In₂ZnRbP₃ (#40), P-site vacancy by ML-HSE06 hybrid DFT (remark: further charges may be stable) → (0/1+) thermodynamic transition level above the valence band edge 0.88 eV
Sr₂AsO₃N (#62), O-site vacancy by ML-HSE06 hybrid DFT (remark: further charges may be stable) → (0/1+) thermodynamic transition level above the valence band edge 1.36 eV
Ag₃K₃P₂ (#166), K on the Ag site by ML-r²SCAN+rVV10 with HSE06 band edges (remark: further charges may be stable) → (0/1+) thermodynamic transition level above the valence band edge 0.28 eV
Nb₃Ba₇O₁₅ (#1), Nb on the O site by ML-r²SCAN with HSE06 band edges (remark: further charges may be stable) → (0/1+) thermodynamic transition level above the valence band edge 2.29 eV
ZnTe (#186), substitutional Gd on the Zn site by ML-r²SCAN+rVV10 with HSE06 band edges (remark: further charges may be stable; 4f levels left out) → (0/1+) thermodynamic transition level above the valence band edge 2.07 eV
CdCu₂GeSe₄ (#121), H at an interstitial site by ML-r²SCAN with HSE06 band edges (remark: further charges may be stable) → (0/1+) thermodynamic transition level above the valence band edge 0.83 eV
TiY₂O₅ (#62), substitutional Nb on the Ti site by ML-HSE06 hybrid DFT (remark: further charges may be stable) → (0/1+) thermodynamic transition level above the valence band edge 4.19 eV
Pd₂Lu₄Se₃S₁₀O₅ (#166), substitutional N on the S site by ML-HSE06 hybrid DFT (remark: further charges may be stable) → (0/1+) thermodynamic transition level above the valence band edge 0.35 eV
Nb₃TaLi₄O₁₂ (#146), substitutional Ti on the Nb site by ML-r²SCAN with HSE06 band edges (remark: further charges may be stable) → (0/1+) thermodynamic transition level above the valence band edge 1.17 eV
Mg₂SiO₄ (#55), substitutional Cl on the O site by ML-r²SCAN with HSE06 band edges (remark: further charges may be stable) → (0/1+) thermodynamic transition level above the valence band edge 6.32 eV
AgInS2 (R-3m), F on S's site by ML-HSE06 hybrid DFT (remark: further charges may be stable) → (0/1+) thermodynamic transition level above the valence band edge 0.88 eV
Ba₄SiGe₃O₁₂ (#15), Ba self-interstitial by ML-r²SCAN with HSE06 band edges (remark: further charges may be stable) → (0/1+) thermodynamic transition level above the valence band edge 4.41 eV
Mg₂SrS₃ (#164), substitutional Br on the S site by ML-HSE06 hybrid DFT (remark: further charges may be stable) → (0/1+) thermodynamic transition level above the valence band edge 3.52 eV
SnMgSbAs (#9), substitutional Cu on the Mg site by ML-r²SCAN+rVV10 with HSE06 band edges (remark: further charges may be stable) → (0/1+) thermodynamic transition level above the valence band edge 0.01 eV
CuLi₂Sb (#129), Li self-interstitial by ML-HSE06 hybrid DFT (remark: further charges may be stable) → (0/1+) thermodynamic transition level above the valence band edge 0.45 eV
Ti₄Ba₂O₉F₂ (#12), substitutional Nb on the Ti site by ML-r²SCAN with HSE06 band edges (remark: further charges may be stable) → (0/1+) thermodynamic transition level above the valence band edge 3.72 eV
Sc2W3O12 (Pbcn), interstitial Ag by ML-DD-RSH-CAM (remark: further charges may be stable) → (0/1+) thermodynamic transition level above the valence band edge 6.38 eV
kesterite ZnAg₂SiSe₄, substitutional Sc on the Zn site by ML-r²SCAN with HSE06 band edges (remark: further charges may be stable) → (0/1+) thermodynamic transition level above the valence band edge 1.84 eV
SnSe (#62), substitutional P on the Se site by ML-HSE06 hybrid DFT (remark: further charges may be stable) → (0/1+) thermodynamic transition level above the valence band edge 0.04 eV
ZnS (#160), substitutional In on the Zn site by ML-DD-RSH-CAM (remark: further charges may be stable) → (0/1+) thermodynamic transition level above the valence band edge 3.86 eV
Cd₃HgTe₄ (#215), substitutional Ce on the Hg site by ML-r²SCAN+rVV10 with HSE06 band edges (remark: further charges may be stable) → (0/1+) thermodynamic transition level above the valence band edge 1.06 eV
TiSiO₄ (#216), H at an interstitial site by ML-DD-RSH-CAM (remark: further charges may be stable) → (0/1+) thermodynamic transition level above the valence band edge 5.62 eV
CdHgS₂ (#31), substitutional Tm on the Cd site by ML-r²SCAN+rVV10 with HSE06 band edges (remark: further charges may be stable; 4f levels left out) → (0/1+) thermodynamic transition level above the valence band edge 1.20 eV
NaBaAgGeS4 (I-4), Ru on Na's site by ML-r²SCAN with HSE06 band edges (remark: further charges may be stable) → (0/1+) thermodynamic transition level above the valence band edge 0.88 eV